Estimates for ideal, clean interfaces

Task: estimate the ML-r²SCAN+rVV10 result for a film of trigonal SiO2 (10-10) on trigonal ZrS2 (0001).
Answer: separation work 1.05 J m-2

Task: estimate the ML-r²SCAN+rVV10 result for a film of rhombohedral NaYS2 (10-14) on cubic GaP (110).
Answer: separation work 0.64 J m-2

Task: estimate the ML-r²SCAN+rVV10 result for a film of cubic FeRh (110) on cubic TiN (100).
Answer: separation work 2.59 J m-2

Q: What does ML-r²SCAN+rVV10 give for a film of η′-Cu6Sn5 (001) on cubic ScS (100)?
A: The separation work is 1.1 J m-2.

Q: What does ML-r²SCAN+rVV10 give for a film of fcc Au (110) on hexagonal YB2 (10-11)?
A: The separation work is 2.78 J m-2.

Task: estimate the ML-r²SCAN+rVV10 result for a film of cubic MgAg (110) on hexagonal Ta4AlC3 (0001).
Answer: separation work 3.11 J m-2

Task: estimate the ML-r²SCAN+rVV10 result for Fm-3m DyH2(111) on P4/mbm Ta3B2(100).
Answer: separation work 2.73 J m-2

Task: estimate the ML-r²SCAN+rVV10 result for a film of NaCl-type ErAs (100) on rutile RuO2 (101).
Answer: separation work 1.89 J m-2

Task: estimate the ML-r²SCAN+rVV10 result for a film of cubic MgPd (111) on hexagonal Ti2AlC (0001).
Answer: separation work 3.5 J m-2

Task: estimate the ML-r²SCAN+rVV10 result for a film of orthorhombic BaPd (010) on rhombohedral NaErS2 (0001) (remark: this method failed a lab check: work of separation).
Answer: separation work 0.8 J m-2

Task: estimate the ML-r²SCAN+rVV10 result for a film of L12 ThRh3 (100) on rhombohedral NaHF2 (01-12) (remark: this method failed a lab check: work of separation).
Answer: separation work 0.44 J m-2

Task: estimate the ML-r²SCAN+rVV10 result for P-3m1 Sc2C(01-11) on Pnnm CuSe2(001).
Answer: separation work 3.09 J m-2

Task: estimate the ML-r²SCAN+rVV10 result for a film of CsCl-type ThTe (111) on hexagonal Mo2GaC (0001).
Answer: separation work 3.21 J m-2

Task: estimate the ML-r²SCAN+rVV10 result for a film of orthorhombic MgTe2O5 (001) on tetragonal HfO2 (001).
Answer: separation work 0.49 J m-2

Task: estimate the ML-r²SCAN+rVV10 result for a film of orthorhombic Pd2B (010) on tetragonal Sn (101).
Answer: separation work 2.14 J m-2

Q: What does ML-r²SCAN+rVV10 give for a film of hexagonal Ti (10-10) on tetragonal BaTiO3 (210) (remark: this method failed a lab check: work of separation)?
A: The separation work is 3 J m-2.